amorphous As8Sb11S69Ge12 by ML-r²SCAN+D3 (remark: a learned potential made the glass) => estimated gap without tail states 2.0 eV
non-crystalline Si24La11.6Ti3.1O41.1N20.2 by ML-r2SCAN meta-GGA (remark: a learned potential made the glass) => estimated E_gap (incl. tail states) 2.5 eV